All values below are estimates from a machine-learned model of what the named method would give, not calculations or measurements. Some random noise has been added.

System: an extra W atom on the monolayer as a nearest neighbour of substitutional O on the S site in MoS₂ monolayer (remark: all defects neutral); functional: estimated HSE; defect-pair binding energy: 1.59 eV.
[estimated HSE] The binding energy (positive if they attract) (between neutral defects) for a substitutional Ti impurity next to Pd in an interstitial position (Ti_Ge–Pd_i) in germanium is 1.6 eV.
For the best-site segregation energy (interface minus semiconductor interior) for a single Ta interstitial at the boundary between Si₃Ge(001) and a film of amorphous Al₂O₃ (remark: an idealized interface; a learned potential made the glass), the estimated r²SCAN value is -1.9 eV.
[estimated r²SCAN] The interfacial segregation energy for Cl at an interstitial site at an interface site in the WB₂/Si(111) stack (remark: an idealized interface) is -2.6 eV.
For Al(111) deposited over 11.6 N atoms per square nanometre on SnO₂(110) (rutile type) (remark: this method failed a lab check: a work of adhesion's change between two substrates), estimated r2SCAN+rVV10 gives the separation energy per unit area (after relaxation, impurity kept on the side that minimizes the energy) as 2.70 J m⁻².
The short answer is that the estimated r²SCAN interface segregation energy for an interstitial Zn atom placed at the amorphous HfO₁.₂₂N₀.₅₂-on-SiGe(001) interface (remark: an idealized interface; a learned potential made the glass) is -1.4 eV.
The estimated r2SCAN+rVV10 functional places the relaxed work of separation (impurity left on the energetically preferred surface) for Be(0001) on YB₂(101̄1) (aluminium diboride type) with N at 0.11 monolayer coverage trapped beneath the film (remark: this method has passed no lab check, and failed one on pairs that react) at 2.56 J m⁻².
In estimated r²SCAN, the bulk-to-interface segregation energy associated with the Mo_i defect located at the Si(001)/Nb (bcc) boundary (remark: an idealized interface) is -2.1 eV.
The predicted film-substrate work of separation (including relaxation, with the impurity remaining on the surface where it is more stable) for Ca(001) on B-ended ZrB₂(0001) (aluminium diboride type) with Cl at an areal density of 11.5 nm^-2 between them (remark: not checked against measurements), using estimated r²SCAN, is 2.2 J m⁻².
With estimated r²SCAN, the segregation energy (final minus initial energy as the dopant leaves the semiconductor interior for the best interface site) for the Cu_i defect located at the Si(111)/Yb₃Ge₅ boundary (remark: an idealized interface) is -1.0 eV.
For the As-Se pair (As_{Si}–Se_{O}) in alpha-quartz SiO₂, estimated HSE gives the binding energy (positive if they attract) (between neutral defects) as 1.0 eV.
The estimated r²SCAN prediction for the best-site segregation energy (interface minus semiconductor interior) of interstitial H sitting between the Mo film and the Si(111) surface (remark: an idealized interface) is about -1.9 eV.
